* stack with a mixed oxide of mercury (50%) and tantalum (50%) between amorphous SiO$_2$ and amorphous HfO$_2$: ML-r2SCAN meta-GGA (remark: a learned potential made the glass; this method failed a lab check; the HfO2 is largely crystalline) V$_{th}$ shift -0.60 V
* TaC on 6H-SiC(000-1): ML-r2SCAN meta-GGA interfacial energy γ 1.7 J m-2
* Ti$_5$MoC$_2$N$_4$ [P$\bar{3}$m1]: ML-DFT (PBEsol) intrinsic resistivity at 300 K 29 μΩ-cm
* amorphous Ga75La14Bi8Si3 oxide: ML-r2SCAN with HSE06's shift (remark: a learned potential made the glass; this method failed a lab check) predicted Tauc band gap 4.0 eV
* Gd5Y2Sc3O15 [Fmmm]: ML-r2SCAN meta-GGA ε$_{elec}$ from r2SCAN 4.1
* LiCdBO3 [P-6], In on Cd's site, in the growth that favours it most: ML-r2SCAN with HSE06 band edges (remark: further charges may be stable) formation energy (E$_F$ = E$_g$/2) -0.5 eV
* tin oxide (SnO$_2$) [Fdd2], (110) facet: an ML model of the study of adsorption in HSE06+D4 (starting from r2SCAN+rVV10's structures) E$_{ads}$ of CO (HSE06+D4) -0.7 eV
* amorphous Sr0.8Si0.2O1.2 on InAlAs2: ML-r2SCAN with hybrid band edges (remark: a learned potential made the glass; this method failed a lab check) electron tunneling barrier 1.5 eV
* Cu-Sn-Ga compound Cu$_2$SnGa$_2$ [Pna2$_1$]: ML-r2SCAN meta-GGA ΔH$_f$ 0.0 eV/atom
* CuS(0001) [P6$_3$/mmc]/LiGa(111) [Fd$\bar{3}$m] junction: ML-r2SCAN+rVV10 (remark: this method failed a lab check) ideal work of separation 1.6 J m-2
* calcium aluminum tin oxide (Ca$_4$Al$_2$Sn$_2$O$_{11}$) [C2], Ge$_\text{Sn}$, Δμ at the growth limit of lowest defect ΔH$_f$: ML-r2SCAN with HSE06 band edges (remark: further charges may be stable) formation energy (E$_F$ = E$_g$/2) 0.5 eV
* AlAsO4 [I-4]: ML-r2SCAN meta-GGA ε$_{elec}$ from r2SCAN 2.3
* SrMgHC$_4$N$_7$ [Pmmn]: ML-r2SCANh ε$_∞$ 2.9
* 1L MoTe$_2$/In(001) interface: ML-r2SCAN+rVV10 work of adhesion W$_{adh}$ for rigid separation 0.4 J m-2
* SiN$_{0.25}$ glass (ρ = 2.428 g/cm³): ML-r2SCAN+rVV10 (remark: a learned potential made the glass) ΔE$_f$ -0.1 eV/atom
* Fm-3m Au(110) on Fm-3m CdO(100): ML-r2SCAN+rVV10 (remark: this method failed a lab check) ideal work of separation 1.2 J m-2
* CuMnGaS3 [Cm], N on Ga's site, in the growth that favours it most: ML-r2SCAN+rVV10 with HSE06 band edges (remark: further charges may be stable) formation energy (E$_F$ = E$_g$/2) 3.4 eV
* Si–W–Ca–O–N glass (16.3 at.% Si, 12 at.% W, 7.1 at.% Ca, 42.7 at.% O and 22 at.% N): ML-r2SCAN meta-GGA (remark: a learned potential made the glass) low-frequency dielectric constant 10
* BaPd4Sn2 [I4/mcm], neutral Ba vacancy, Ba-rich: ML-r2SCAN meta-GGA formation enthalpy 3.1 eV
* CaTiGe$_2$Se$_6$ [C2/c]: ML-r2SCAN+rVV10 (remark: without LO-TO splitting) highest Γ-point phonon frequency 305 cm⁻¹
* As2ScSe4 [R-3m]: ML-HSE06+D3 ΔH$_f$ -0.6 eV/atom
* ZrB$_{12}$(111) [Fm$\bar{3}$m] contact to Si$_2$N$_2$O(010) [Cmc2$_1$]: ML-r2SCAN+rVV10 with HSE06 band edges (remark: this method failed a lab check) n-type barrier height 3.7 eV
* Y$_2$Zn$_2$FeSi$_2$O$_{10}$ [P2$_1$/c], (011) facet: ML-r2SCAN meta-GGA VBM depth below vacuum 3.9 eV
* WNbSiP glass (atomic ratio W:Nb:Si:P = 29:27:20:24): ML-r2SCAN meta-GGA (remark: a learned potential made the glass; the modulus is about 15% above a fully relaxed glass's) Young's modulus (Y) 197 GPa
* YAsO$_3$S [P$\bar{1}$], (010) facet, from the bulk band edges: ML-HSE06 hybrid DFT VBM depth below vacuum 7.5 eV
* TiO(CrO$_4$) [Pnma], (101) facet, from the bulk band edges: ML-r2SCAN meta-GGA VBM depth below vacuum 8.7 eV
* AsH$_4$AcO$_2$ [P2$_1$/c]: ML-r2SCAN+rVV10 effective hole mass 1.6 m_e
* Ga$_{0.9375}$In$_{0.0625}$As/In$_{0.375}$Ga$_{0.625}$As$_{0.5}$Sb$_{0.5}$ on a (001) ZnTe substrate: ML-HSE06+SOC (remark: this method failed a lab check) E$_c$(second layer) - E$_c$(first layer) 0.2 eV
* MnFeSiIr [P4/mmm]: ML-DFT (PBEsol) intrinsic resistivity at 300 K 36 μΩ-cm
* lithium copper phosphide (LiCuP$_2$) [P3$_1$21], (10$\bar{1}$0) facet: ML-r2SCAN+rVV10 specific surface energy 0.8 J m-2
* Li$_2$SrSiS$_4$ [Pc]: ML-r2SCAN+rVV10 modulus of rigidity 20 GPa
* BiSbTe$_3$ [R3m], N$_\text{Te}$: ML-r2SCAN+rVV10 with HSE06 band edges (remark: further charges may be stable) (0/1-) defect level above the top of the valence band 0.0 eV